Surrogate-model predictions for materials that may not exist

Calculations on amorphous Ge32Sb26Se21Te21 with ML-r2SCAN with HSE06's shift (remark: a learned potential made the glass; this method failed a lab check) yield a predicted E_Tauc of 0.5 eV.
With ML-r2SCAN, we obtain for SnCrSe2 (001) (C2/m) a H adsorption energy (r2SCAN) of 0.4 eV.